ML estimates for real and hypothetical materials (not simulated directly):

tetragonal BaZn$_{12}$ (I4/mmm, tetragonal), Zn and Ba on each other's sites, charge: 0
functional: ML-r2SCAN meta-GGA
energy to exchange two nearby atoms: 2.75 eV

melt-quenched amorphous (Sc$_{2}$O$_{3}$)$_{0.47}$(HfO$_{2}$)$_{0.485}$(B$_{2}$O$_{3}$)$_{0.045}$
functional: ML-r2SCAN with HSE06's shift
remark: a learned potential made the glass; this method failed a lab check
estimated Tauc gap: 5.46 eV

1L-WSSe (S side down) on a Ti$_{3}$C$_{2}$Cl$_{2}$ electrode
functional: ML-r2SCAN+rVV10
unrelaxed work of separation: 0.29 J/m²

orthorhombic CoScZn$_{2}$ (Amm2, orthorhombic)
functional: ML-r2SCAN meta-GGA
plasma frequency: 2.89 eV

orthorhombic Ca$_{4}$MgSi$_{2}$N$_{6}$ (Fddd, orthorhombic)
functional: ML-r2SCAN+rVV10
bulk modulus: 110 GPa

monoclinic Y$_{2}$CoSbO$_{6}$ (P2$_{1}$/c, monoclinic), evaluated at temperature T = 300 K
functional: ML-r2SCAN+U
isotopically pure lattice thermal conductivity: 3.9 W/(m K)

Nb(100) (Im$\bar{3}$m)/NbAs(001) (I4$_{1}$md)
functional: ML-r2SCAN+rVV10
remark: this method failed a lab check
work of separation: 4.42 J/m²

orthorhombic Na$_{2}$SnTe$_{2}$S(1 3 0) surface (Cmc2$_{1}$, orthorhombic)
functional: ML-r2SCAN+rVV10
ionization potential: 5.18 eV

melt-quenched amorphous Sc$_{26}$Te$_{11}$Se$_{63}$
functional: ML-r2SCAN+rVV10
remark: a learned potential made the glass
formation energy: -0.94 eV/atom

melt-quenched amorphous Mg$_{0.83}$Y$_{0.17}$O$_{0.476}$N$_{0.406}$
functional: ML-r2SCAN meta-GGA
remark: a learned potential made the glass
static dielectric constant: 13.7

AuW in contact with a-Al$_{2}$O$_{3}$
functional: ML-r2SCAN meta-GGA
remark: a learned potential made the glass
unrelaxed work of separation: 0.81 J/m²

rhombohedral La$_{18}$P$_{6}$CN$_{2}$ (R3m, rhombohedral)
functional: ML-r2SCAN+rVV10
plasma frequency: 1.49 eV

BaO(100) (Fm$\bar{3}$m)/Cu$_{2}$GeS$_{3}$(010) (Cc)
functional: ML-r2SCAN+rVV10
remark: this method failed a lab check
work of separation: 0.90 J/m²

monolayer MoSe2 on TaSe2
functional: ML-r2SCAN+rVV10 with HSE06 band edges
remark: this method failed a lab check
electron barrier: 1.58 eV

RhBi/AlN(0001) contact
functional: ML-r2SCAN with HSE06 band edges
remark: this method failed a lab check
electron barrier: 2.10 eV

ZrPtGe(001) (Pnma) contact on SrIn$_{2}$O$_{4}$(100) (Pnma)
functional: ML-r2SCAN+rVV10 with HSE06 band edges
remark: this method failed a lab check
electron barrier: 0.09 eV

Li3VSe4 (I-42m)
functional: ML-r2SCAN+rVV10
mean electron mass: 2.33 electron masses

orthorhombic perovskite-type YAlO$_{3}$(010) covered by Ni(001)
functional: ML-r2SCAN+rVV10 with HSE06 band edges
electron barrier: 4.04 eV

triclinic Si$_{7}$Ge$_{7}$Os$_{2}$O$_{32}$ (P1, triclinic), neutral silicon vacancy (V$_{\mathrm{Si}}$), under silicon-rich conditions
functional: ML-r2SCAN meta-GGA
defect formation energy: 9.80 eV

melt-quenched amorphous Si$_{87}$N$_{13}$ (at.%, mass density 2.260 g cm⁻³)
functional: ML-r2SCAN meta-GGA
remark: a learned potential made the glass
static dielectric constant: 15.9

sodalite-type Mg$_{4}$P$_{6}$N$_{12}$S, fluorine substitutional on sulfur (F$_{\mathrm{S}}$)
functional: ML-r2SCAN with HSE06 band edges
remark: further charges may be stable
transition level above valence band (+1/0): 3.70 eV

Na3Ir(NO2)6 (R-3m)
functional: ML-r2SCAN meta-GGA
energy of formation: -0.73 eV per atom

monoclinic La$_{3}$Y$_{2}$Tl$_{3}$O$_{12}$ (C2, monoclinic)
functional: ML-r2SCAN meta-GGA
bulk modulus: 126 GPa

ZnTe3 (C2/c), temperature: 300
functional: ML-r2SCAN+rVV10
mean lattice thermal conductivity with one isotope of each element at 300 K by the Boltzmann equation in r2SCAN: 1.02 W/(m K)

Fe$_{3}$Al(100) (Fm$\bar{3}$m)/MoSe$_{2}$(0001) (P6$_{3}$/mmc), lattice match 2
functional: ML-r2SCAN+rVV10
remark: this method failed a lab check
work of separation: 1.19 J/m²

1L-SnSe$_{2}$ on a PdTe$_{2}$ electrode
functional: ML-r2SCAN+rVV10
unrelaxed work of separation: 0.29 J/m²

amorphous Hf57Si43 oxide
functional: ML-r2SCAN meta-GGA
remark: a learned potential made the glass
static dielectric constant: 10.5

LiCa3NbO6 (R-3c)
functional: ML-r2SCAN meta-GGA
static permittivity: 26.9

orthorhombic Sr$_{2}$CuUS$_{5}$ (Cmc2$_{1}$, orthorhombic)
functional: ML-r2SCAN meta-GGA
mean electron mass: 9.5 electron masses

In$_{0.3125}$Ga$_{0.6875}$P/In$_{0.125}$Al$_{0.875}$P heterojunction (substrate: Si$_{0.75}$Ge$_{0.25}$(001))
functional: ML-HSE06 with spin–orbit coupling
remark: this method failed a lab check
hole barrier from the first layer into the second: 0.54 eV

amorphous Ta78Nb22 oxide
functional: ML-r2SCAN meta-GGA
remark: a learned potential made the glass
static dielectric constant: 20.4

SiC(10$\bar{1}$0) (4H type) covered by W(110)
functional: ML-r2SCAN+rVV10
remark: this method failed a lab check
work of separation: 4.19 J/m²